Estimates, from a fitted model

Each compound, then its ML-estimated band gap [eV]
Y4NiBr6 | 1.02
trigonal La2C0.94O0.06Cl2 [No. 164] | 0.85
SrAgN | 0.91
Sc2Cs2Sn3Se10 | 1.59
AgLaSnS4 | 1.94
K4Ru2OBr10 | 1.11
MnSe0.6Te0.4 | 2.19
AlRh(CuO2)2 | 2.60